Learned estimates of DFT results for possibly hypothetical materials (not calculations):

Formula, Space group, Functional, Minimum unscreened plasma energy over polarizations [eV]
Y₄RuNi₃, "Cmmm, #65", ML-r²SCAN+rVV10, 3.60
Ba₂Ag₃Ga₅, "P4̄m2, #115", ML-r²SCAN, 2.87
Ir₃B, "Pnma, #62", ML-r²SCAN, 3.18
Sr₂Zn₃InAl₄, "P4̄m2, #115", ML-r²SCAN, 4.12
Ba₂ZnAu₃Sb₄, "P4̄, #81", ML-r²SCAN+rVV10, 1.46
Cs₈Zr₄₂PoSb₁₄Ir₇, "I4̄m2, #119", ML-r²SCAN, 0.68
YHfTi2Fe6Si10, C2/m, ML-r²SCAN, 1.34
LaSc₃, "I4/mmm, #139", ML-r²SCAN, 2.28
Mg₄PtZn₃, "P4/mmm, #123", ML-r²SCAN, 6.73
CaFe₄B₄, "P4₂/nmc, #137", ML-r²SCAN, 1.19
PtCu₃Au₂, "Cmmm, #65", ML-r²SCAN, 6.24
Ba₃Ca₂Sn₉Pd₆, "R3̄m, #166", ML-r²SCAN, 2.20
V₂Nb₃Ga, "P4/mmm, #123", ML-r²SCAN, 2.86
Mg₂Ge₃V₂, "R3m, #160", ML-r²SCAN, 1.36
Mg₂Zr₃TiCoAu₁₀, "P4/mmm, #123", ML-r²SCAN, 2.94
SrCaLa2Rh, P4/mmm, ML-r²SCAN, 2.42